* monoclinic CaSiO3 (C2/c), interstitial H atom: an ML model of the study of a defect (r2SCAN, against HSE06's band edges) (remark: further charges may be stable) E_f(defect) at E_F = (E_V + E_C)/2 for the most favorable chemical potentials 1.10 eV
* cubic Mn2FeRh (F-43m), (110) facet: ML-DFT (r2SCAN) surface formation energy 1.87 J/m^2
* 1L-phosphorene/zirconium silicon selenide: ML-r2SCAN+rVV10 ideal work of separation (unrelaxed) 0.30 J/m^2
* a-SiO2–TiO2–La2O3–Sc2O3 (86.2 mol% SiO2, 7.4 mol% TiO2, 3.7 mol% La2O3, 2.7 mol% Sc2O3): ML-DFT (r2SCAN) (remark: a learned potential made the glass) energy of formation per atom -3.02 eV atom⁻¹
* K4NiF6 (R-3c): ML-r2SCAN+U hole effective mass 47 m₀
* rhodium silicide (110) (FeSi type)–cerium(001) interface: ML-r2SCAN+rVV10 (remark: this method failed a lab check) work of separation (WoS) 3.21 J/m^2
* monoclinic Be2Ge2As3P (C2), S substituting for As: ML-r2SCAN with HSE06 band edges (remark: further charges may be stable) acceptor ionization energy (0/1-) 1.28 eV
* Ti2Pd on GaP(001): ML-r2SCAN with HSE06 band edges (remark: this method failed a lab check) electron barrier height 1.03 eV
* orthorhombic Ba2Sr9ZrIr6 (Imma): ML-r2SCAN+rVV10 bare plasma frequency ω_pl 1.95 eV
* orthorhombic TmIrSi3 (Cmmm): ML-DFT (r2SCAN) bulk modulus B_0 143 GPa
* hexagonal Hf3SiC2 (P63/mmc): ML-DFT (r2SCAN) G-modulus 139 GPa
* a-ZnO–Lu2O3–SnO2–ZrO2 (46.4 mol% ZnO, 19 mol% Lu2O3, 22.6 mol% SnO2, 11.9 mol% ZrO2): ML-DFT (r2SCAN) (remark: a learned potential made the glass) static dielectric constant 15.8
* tetragonal LaMgAsSe (P4/nmm): ML-r2SCAN and PBEsol+U static relative permittivity 20.0
* monoclinic Sc2Ga2Te3Se3O18 (Pc): ML-r2SCAN0 heat of formation -1.69 eV atom⁻¹
* trigonal Au6In7Te14 (P-3m1): ML-r2SCAN+rVV10 predicted bandgap 0.00 eV
* monoclinic Sr2GaSiP (P21/m), N substituting for Si, Δμ at the growth limit of lowest defect ΔH_f: ML-r2SCAN+rVV10 with HSE06 band edges (remark: further charges may be stable) defect formation energy at mid-gap 2.82 eV
* ScRhCu2 (P21/m): ML-DFT (r2SCAN) G-modulus 46.2 GPa
* orthorhombic Ta16Ti2Cd2Co7 (Cmmm): ML-DFT (r2SCAN) bulk modulus B_0 185 GPa
* triclinic SrPbMgBr6 (P-1): ML-r2SCAN+rVV10 heat of formation -1.69 eV atom⁻¹
* ScB12 on AlGaN2(000-1): ML-r2SCAN with HSE06 band edges (remark: this method failed a lab check) electron barrier height 0.85 eV
* monoclinic Ac2Al2Si3 (C2/m): ML-r2SCAN, quasi-harmonic to first order r2SCAN-calculated average linear thermal expansivity at room temperature 10.4 ×10⁻⁶ K⁻¹
* Ca2Co2CP2 (C2/m), (11-1) surface: ML-DFT (r2SCAN) WF 3.68 eV
* tetragonal BaCuAl6 (P4/mmm), (114) facet: ML-RPBE OH adsorption energy (RPBE) -1.31 eV
* Sr6TiSnO10 (I4/mcm), (110) surface: ML-r2SCAN+rVV10 VBM depth below vacuum 3.98 eV